crystal	functional	remark	predicted optical band gap E_g from the Tauc plot [eV]
amorphous Hf52B48 oxynitride with 39% N	ML-r²SCAN with HSE06's shift	a learned potential made the glass; this method failed a lab check	3.93
S₇Sb₅₂Se₄₁ glass	ML-r²SCAN with HSE06's shift	a learned potential made the glass; this method failed a lab check	0.84
In₀.₅₃Sn₀.₃₄W₀.₁₃O₁.₈₆₅ glass	ML-r²SCAN with HSE06's shift	a learned potential made the glass; this method failed a lab check	2.96
La₀.₅₁Mg₀.₄₉O₁.₂₅₅ glass	ML-r²SCAN with HSE06's shift	a learned potential made the glass; this method failed a lab check	4.93
Ti₀.₇₇Mg₀.₂₃O₁.₇₇ glass	ML-r²SCAN with HSE06's shift	a learned potential made the glass; this method failed a lab check	4.13
amorphous Sb27Sn11S49Se13	ML-r²SCAN with HSE06's shift	a learned potential made the glass; this method failed a lab check	1.51
Al₀.₇Ca₀.₃O₁.₃₅ glass	ML-r²SCAN with HSE06's shift	a learned potential made the glass; this method failed a lab check	5.47
Si₀.₄₉W₀.₂₉Ca₀.₂₂O₂.₀₇ glass	ML-r²SCAN with HSE06's shift	a learned potential made the glass; this method failed a lab check	4.65